Machine-learning estimates for known or invented materials

ML-r2SCAN gives TiHfSi₁₀N₁₆ (Pm) a cohesive energy (E_coh) of 6.11 eV per atom.

ML-r2SCAN predicts that Hf₆RhSe₂ (P6̄2m) has a cohesive energy (E_coh) of 6.16 eV per atom.

ML-r2SCAN gives Cs₂PbZnO₄ (Pc) a cohesive energy (E_coh) of 3.49 eV per atom.

ML-r2SCAN+rVV10 gives NaBiSi2O6 (C2/c) a cohesive energy (E_coh) of 5.56 eV per atom.

ML-r2SCAN+rVV10 predicts that GdIrSi (Imma) has a cohesive energy (E_coh) of 6.61 eV per atom.

ML-r2SCAN gives monoclinic double perovskite Sr₂LuTaO₆ a cohesive energy (E_coh) of 6.79 eV per atom.

ML-r2SCAN gives BaLa₄Zn₃Si₈Ni₁₆ (Pc) a cohesive energy (E_coh) of 4.74 eV per atom.

ML-r2SCAN predicts that BiPO₄ (P2) has a cohesive energy (E_coh) of 4.89 eV per atom.

ML-r2SCAN+rVV10 predicts that Cs₂Li₂TiSe₄ (C222) has a cohesive energy (E_coh) of 3.78 eV per atom.

ML-r2SCAN predicts that ZrSiSe₃ (C2/m) has a cohesive energy (E_coh) of 4.58 eV per atom.

ML-r2SCAN+rVV10 gives CuSrSnBi (P4mm) a cohesive energy (E_coh) of 3.45 eV per atom.

ML-r2SCAN predicts that ThTaNiRu3 (P1) has a cohesive energy (E_coh) of 6.54 eV per atom.

ML-r2SCAN predicts that Ag₃SiTe₄ (I4̄2m) has a cohesive energy (E_coh) of 2.88 eV per atom.

ML-r2SCAN+rVV10 predicts that AlScTe (P4/nmm) has a cohesive energy (E_coh) of 4.18 eV per atom.

ML-r2SCAN+rVV10 predicts that Te₃I (P1̄) has a cohesive energy (E_coh) of 2.24 eV per atom.

ML-r2SCAN gives BaLaZnAl₂ (P4/nmm) a cohesive energy (E_coh) of 3.24 eV per atom.

ML-r2SCAN predicts that CaYAgO3 (P21/m) has a cohesive energy (E_coh) of 5.59 eV per atom.

ML-r2SCAN gives Ti₆Rh₈Cd₃ (P3̄m1) a cohesive energy (E_coh) of 5.08 eV per atom.

ML-r2SCAN predicts that Ni₂In₇Si₃ (I4/mmm) has a cohesive energy (E_coh) of 3.33 eV per atom.

ML-r2SCAN+rVV10 predicts that C₄H₈BrN₃O (P2₁/c) has a cohesive energy (E_coh) of 4.32 eV per atom.

ML-r2SCAN predicts that CaSc2Ir3 (P4/mmm) has a cohesive energy (E_coh) of 6.06 eV per atom.

ML-r2SCAN+rVV10 gives CsZn₄P₃ (P4/mmm) a cohesive energy (E_coh) of 2.66 eV per atom.

ML-r2SCAN+rVV10 gives C16H12N2NiO8S4 (P-1) a cohesive energy (E_coh) of 5.06 eV per atom.

ML-r2SCAN gives Cu8Ge7P9 (Pc) a cohesive energy (E_coh) of 3.79 eV per atom.